Estimated by a model fitted to DFT

C (carbon) (Fd-3m, no. 227), Ag on a lattice site neighboring interstitial vanadium / ML-estimated HSE06 hybrid DFT / binding energy for Ag<sub>C</sub>[0] + vanadium<sub>i</sub>[+] ⇌ (Ag<sub>C</sub>–vanadium<sub>i</sub>)[+] (> 0 is attractive) 4.88 eV
wurtzite GaN (P63mc), interstitial Ga next to interstitial K / ML-estimated HSE06 hybrid DFT / binding energy for Fermi level in the middle of the gap (> 0 is attractive) -0.94 eV